To the reader: each result here is what a machine-learned model estimates the named functional would give, not a calculation or measurement. Some random noise has been added.

The binding energy of the complex for neutral pair from neutral constituents (isolated defects minus complex) that surrogate HSE06 hybrid DFT assigns to the Pt–Bi complex (Pt_i–Bi_Si) in zinc-blende SiGe (ordered alloy) is 0.6 eV.
The pairing energy (neutral pair from neutral constituents, energy released on pairing) obtained with surrogate HSE06 hybrid DFT for Ba on Ge's site next to interstitial Zr in zinc-blende SiGe (F-43m, an ordered alloy) is about 2.63 eV.
Evaluating the binding energy (positive if they attract) (between neutral defects) for a Fe–B defect pair (Fe_i–B_Ge) in α-germanium with surrogate HSE06 hybrid DFT gives 1.10 eV.
Estimated attachment energy (one extra neutral interstitial joining a neutral cluster, positive if bound) for a single Se4V defect in Si with interstitial platinum attached (surrogate HSE06 hybrid DFT): 0.7 eV.
Here the complex binding energy for neutral pair from neutral constituents (positive means attraction) for the (Pdᵢ + Wᵢ) complex in α-Ge is given by surrogate HSE06 hybrid DFT as 1.2 eV.
Surrogate HSE06 hybrid DFT trapping energy (energy released when the neutral cluster binds one more neutral interstitial) for the complex formed when one tantalum atom in an interstitial position joins the C4V cluster in diamond-cubic Ge: about 6.1 eV.
For the N_i defect added to a vacancy with two In on neighbouring lattice sites in diamond-cubic Ge, surrogate HSE06 hybrid DFT gives the capture energy (drop in energy on adding one neutral interstitial to the neutral cluster) as 3.27 eV.
Using surrogate HSE06 hybrid DFT, we find that the pairing energy (> 0 is attractive) for neutral pair from neutral constituents for a pair made of a substitutional In dopant and a substitutional Fe dopant in diamond-cubic Ge (Fd-3m, #227) is 0.01 eV.
Turning to a palladium–chromium defect pair (Pd_i–Cr_i) in zinc-blende SiGe (ordered alloy structure), the surrogate HSE06 hybrid DFT binding energy Eb (neutral pair from neutral constituents, positive = bound) amounts to about 0.9 eV.
